Estimated by a model fitted to DFT

compound, symmetry, case, functional, remark, result
alpha-Al2O3, R-3c, Sn on the Al sublattice next to an extra C atom between lattice sites, estimated HSE06, shallow levels aren't counted, -1/-2 thermodynamic level (from VBM) 6.5 eV
HfO2, Pca21, Zr_Hf substitutional defect directly beside interstitial H, ML-predicted HSE06, shallow levels aren't counted, +1/-1 charge-state transition energy above the VBM 3.99 eV
diamond, -, 1NN complex of substitutional P on the C site with the N_i defect, ML-HSE06, shallow levels aren't counted, ε(+1/0) referenced to the valence band edge 1.53 eV
cubic Y2O3, Ia-3, substitutional carbon on the yttrium sublattice paired with fluorine in place of one oxygen atom, ML-HSE06, shallow levels aren't counted, ε(0/-2) − E_V 4.34 eV
4H-SiC, -, nearest-neighbour pair of one Co atom in an interstitial position and an interstitial H atom, estimated HSE06, shallow levels aren't counted, transition level above valence band (+2/+1) 1.11 eV